# Surrogate-model predictions for possibly hypothetical materials (not calculations)

Q: What does ML-r²SCAN give for In-doped Cu at 850 K?
A: The grain boundary segregation free energy is -0.54 eV.

Task: estimate the ML-r²SCAN result for Pd-doped Ta at 700 K.
Answer: grain boundary segregation free energy -0.52 eV

Task: estimate the ML-r²SCAN result for B-doped Al at 750 K.
Answer: grain boundary segregation free energy -0.77 eV

Task: estimate the ML-r²SCAN result for N-doped Cu at 900 K.
Answer: grain boundary segregation free energy -0.56 eV

Q: What does ML-r²SCAN give for Mn-doped Ni at 850 K?
A: The grain boundary segregation free energy is -0.21 eV.

Task: estimate the ML-r²SCAN result for Mn-doped Pt at 900 K.
Answer: grain boundary segregation free energy 0.09 eV

Task: estimate the ML-r²SCAN result for Ir-doped Pt at 700 K.
Answer: grain boundary segregation free energy 0.05 eV

Task: estimate the ML-r²SCAN result for H-doped Ni at 500 K.
Answer: grain boundary segregation free energy -0.29 eV

Task: estimate the ML-r²SCAN result for P solute in hcp Co at 500 K.
Answer: grain boundary segregation free energy -0.82 eV

Q: What does ML-r²SCAN give for Y in hcp Co at 850 K?
A: The grain boundary segregation free energy is -1.35 eV.

Task: estimate the ML-r²SCAN result for Cr-doped Ag at 550 K.
Answer: grain boundary segregation free energy -0.04 eV

Task: estimate the ML-r²SCAN result for Ta-doped Al at 400 K.
Answer: grain boundary segregation free energy -0.33 eV

Task: estimate the ML-r²SCAN result for In-doped Al at 850 K.
Answer: grain boundary segregation free energy -0.49 eV

Task: estimate the ML-r²SCAN result for In in Rh at 550 K.
Answer: grain boundary segregation free energy -0.54 eV

Q: What does ML-r²SCAN give for Br-doped Cu at 900 K?
A: The grain boundary segregation free energy is -1.09 eV.

Q: What does ML-r²SCAN give for Hg-doped Au at 450 K?
A: The grain boundary segregation free energy is -0.27 eV.

Task: estimate the ML-r²SCAN result for Tl-doped Co at 600 K.
Answer: grain boundary segregation free energy -0.93 eV

Q: What does ML-r²SCAN give for As solute in hcp Co at 900 K?
A: The grain boundary segregation free energy is -0.48 eV.

Q: What does ML-r²SCAN give for P-doped Al at 850 K?
A: The grain boundary segregation free energy is -0.56 eV.

Task: estimate the ML-r²SCAN result for Zn-doped Rh at 400 K.
Answer: grain boundary segregation free energy -0.25 eV

Q: What does ML-r²SCAN give for Mg-doped Ta at 550 K?
A: The grain boundary segregation free energy is -0.64 eV.

Q: What does ML-r²SCAN give for Zr in Pt at 500 K?
A: The grain boundary segregation free energy is -0.21 eV.

Task: estimate the ML-r²SCAN result for Cl in Al at 450 K.
Answer: grain boundary segregation free energy -1.41 eV

Q: What does ML-r²SCAN give for Zn-doped Rh at 750 K?
A: The grain boundary segregation free energy is -0.24 eV.